Rough figures, taken from calculations and perturbed at random

m-hafnium dioxide, C on the O site next to Sr on the Hf site by approximate HSE06 hybrid DFT (remark: C_O–Sr_Hf(+4) may not be converged) → (4+/2+) thermodynamic transition level above the valence band edge 2.54 eV
alpha-aluminium oxide (space group #167), C on the O site next to F on the O site by approximate HSE06 hybrid DFT (remark: C_O–F_O(+7) has rearranged away from the named sites; C_O–F_O(+7) may not be converged; C_O–F_O(+5) may not be converged; the host may rearrange around C_O–F_O(+5)) → (7+/5+) thermodynamic transition level above the valence band edge 0.21 eV
wurtzite aluminium nitride (space group #186), N interstitial by approximate HSE06 hybrid DFT → (1+/0) thermodynamic transition level above the valence band edge 2.34 eV
β-trisilicon tetranitride, C on the Si site next to interstitial O by approximate HSE06 hybrid DFT (remark: C_Si–O_i(-4) can rearrange into a lower defect; some electrons of C_Si–O_i(-4) may be the host's own; C_Si–O_i(-4) may not be converged; C_Si–O_i can rearrange into a lower defect) → (2-/4-) thermodynamic transition level above the valence band edge 5.34 eV
beta-gallia (space group #12), Mg on the Ga site next to Mg on the Ga site by approximate HSE06 hybrid DFT → (1-/2-) thermodynamic transition level above the valence band edge 0.51 eV
ordered Hf₀.₅Zr₀.₅O₂ (space group #7), F on the O site next to Sc on the Hf site, alloy with ordered site occupancy by approximate HSE06 hybrid DFT → (1-/2-) thermodynamic transition level above the valence band edge 5.09 eV
4H-carborundum (space group #186), Cl on the C site next to interstitial N by approximate HSE06 hybrid DFT (remark: Cl_C–N_i(+2) is lower with its parts further apart) → (2+/0) thermodynamic transition level above the valence band edge 1.55 eV